Surrogate-model predictions

estimated r2SCAN+rVV10 run on cubic CuAu3(100)/hexagonal titanium(10-10) junction finished: work of separation = 4.09 J/m²
estimated r2SCAN+rVV10 run on Pnma Co2Si(101) on P4/nmm ZrS(001) finished: work of separation = 2.29 J/m²
estimated r2SCAN+rVV10 run on cubic rhodium(111)/hexagonal CaAgAs(10-10) junction (remark: this method failed a lab check: work of separation) finished: work of separation = 2.89 J/m²
estimated r2SCAN+rVV10 run on tetragonal tantalum arsenide (101)/rhombohedral potassium bismuth sulfide (11-20) junction (remark: this method failed a lab check: work of separation) finished: work of separation = 0.98 J/m²
estimated r2SCAN+rVV10 run on tetragonal iron platinum (101)/tetragonal zinc fluoride (101) junction (remark: this method failed a lab check: work of separation) finished: work of separation = 1.49 J/m²
estimated r2SCAN+rVV10 run on tetragonal trinickel phosphide (100)/cubic lithium iodide (100) junction (remark: this method failed a lab check: work of separation) finished: work of separation = 0.99 J/m²
estimated r2SCAN+rVV10 run on hexagonal Zr3Al3C5(0001)/orthorhombic Ag2GeS3(010) junction (remark: this method failed a lab check: work of separation) finished: work of separation = 2.15 J/m²
estimated r2SCAN+rVV10 run on orthorhombic tungsten diphosphide (010)/cubic strontium oxide (100) junction (remark: this method failed a lab check: work of separation) finished: work of separation = 0.61 J/m²
estimated r2SCAN+rVV10 run on Fd-3m HfW2(100) on Im-3m Ta(100) finished: work of separation = 5.55 J/m²
estimated r2SCAN+rVV10 run on cubic zinc diselenide (100)/cubic gallium antimonide (110) junction finished: work of separation = 0.45 J/m²
estimated r2SCAN+rVV10 run on cubic scandium antimonide (100)/orthorhombic strontium zirconate (010) junction (remark: this method failed a lab check: work of separation) finished: work of separation = 1.34 J/m²
estimated r2SCAN+rVV10 run on trigonal titanium ditelluride (0001)/cubic aluminum phosphide (111)A junction (remark: this method failed a lab check: work of separation) finished: work of separation = 0.56 J/m²
estimated r2SCAN+rVV10 run on hexagonal Ru2B3(10-12)/tetragonal zirconium silicate (110) junction (remark: this method failed a lab check: work of separation) finished: work of separation = 1.17 J/m²
estimated r2SCAN+rVV10 run on cubic HfW2(111)/hexagonal beryllium oxide (0001)B junction (remark: this method failed a lab check: work of separation) finished: work of separation = 3.03 J/m²
estimated r2SCAN+rVV10 run on cubic HoMg(100)/tetragonal indium(110) junction finished: work of separation = 2.31 J/m²
estimated r2SCAN+rVV10 run on cubic NdMg2(110)/tetragonal calcium chromate (101) junction (remark: this method failed a lab check: work of separation) finished: work of separation = 3.02 J/m²
estimated r2SCAN+rVV10 run on cubic Nb3Pt(100)/monoclinic magnesium tungstate (110) junction (remark: this method failed a lab check: work of separation) finished: work of separation = 2.17 J/m²
estimated r2SCAN+rVV10 run on orthorhombic ditungsten carbide (010)/orthorhombic potassium peroxide (111) junction (remark: this method failed a lab check: work of separation) finished: work of separation = 0.65 J/m²
estimated r2SCAN+rVV10 run on tetragonal trinickel phosphide (101)/rhombohedral indium fluoride (0001) junction (remark: this method failed a lab check: work of separation) finished: work of separation = 0.94 J/m²
estimated r2SCAN+rVV10 run on P63/mmc La(0001) on P-3m1 Co2AlSi2(11-20) finished: work of separation = 2.82 J/m²
estimated r2SCAN+rVV10 run on orthorhombic titanium monosilicide (110)/cubic tin telluride (110) junction (remark: this method failed a lab check: work of separation) finished: work of separation = 1.2 J/m²
estimated r2SCAN+rVV10 run on cubic aluminum(110)/cubic YZn(110) junction finished: work of separation = 2.3 J/m²
estimated r2SCAN+rVV10 run on I4/mmm Y2BiO2(001) on Im-3m K(110) finished: work of separation = 1.14 J/m²
estimated r2SCAN+rVV10 run on hexagonal tungsten diboride (0001)/cubic gold(111) junction finished: work of separation = 4.23 J/m²
estimated r2SCAN+rVV10 run on cubic potassium magnesium fluoride (110)/rhombohedral BiAlO3(11-20) junction finished: work of separation = 2.14 J/m²
estimated r2SCAN+rVV10 run on monoclinic zirconium tritelluride (10-1)/hexagonal nickel arsenide (10-11) junction finished: work of separation = 1.32 J/m²
estimated r2SCAN+rVV10 run on Pnma ZrPtGe(101) on Pnma Ru2Si(001) finished: work of separation = 3.95 J/m²
estimated r2SCAN+rVV10 run on P63/mmc Ti2AlN(0001) on Pm-3m Ni3Ge(100) finished: work of separation = 6.27 J/m²
estimated r2SCAN+rVV10 run on Fd-3m Pd13Te3(111) on Fm-3m InTe(111) finished: work of separation = 2.5 J/m²
estimated r2SCAN+rVV10 run on Pt3Sn(111) deposited on MnP-type nickel monosilicide (210) (remark: this method has passed no lab check, and failed one on pairs that react) finished: work of separation = 3.15 J/m²
estimated r2SCAN+rVV10 run on orthorhombic TaNi3(010)/cubic LaMg2(100) junction finished: work of separation = 3.77 J/m²
estimated r2SCAN+rVV10 run on P63mc PbI2(0001) [4H polytype] on Cmc21 Rb2Se3(110) finished: work of separation = 0.2 J/m²